RbMgI3O9 has an ML-estimated static dielectric constant of 8.0 at room temperature.
Bi6TeO12 has an ML-estimated static dielectric constant of 28.0 at room temperature.